Output of a DFT surrogate for possibly hypothetical materials.

1. ML Bi2Se3 in contact with AuIn2(111): ML-r2SCAN+rVV10 ideal work of separation (unrelaxed) 0.50 J/m2
2. a-SiO2/a-HfO2 heterostructure with a ternary oxide interlayer of 75 cation% Na and 25 cation% Ga: ML-DFT (r2SCAN) (remark: a learned potential made the glass; this method failed a lab check; the HfO2 is largely crystalline) Vt shift -1.212 V
3. GaAs/InAlP (31.25% In) heterojunction, coherently strained to (001)-oriented InP: ML-HSE06 + SOC (remark: this method failed a lab check) conduction band lineup (In0.3125Al0.6875P measured from GaAs) 0.28 eV
4. LiTlS (R-3m): ML-DFT (r2SCAN) electronic part of the relative permittivity at the r²SCAN level 7.04
5. monoclinic CrVF7 (C2, No. 5), (010) face: ML-DFT (r2SCAN) ionization potential 7.53 eV
6. Mn13NiRu2Au2 (R-3m): ML-DFT (r2SCAN) predicted band gap Eg 0.00 eV
7. titanium containing dissolved technetium at 900 kelvin: ML-DFT (r2SCAN) Gibbs free energy of grain boundary segregation -0.44 eV
8. YRhSb (P63mc): ML-DFT (r2SCAN) ħω_p 3.68 eV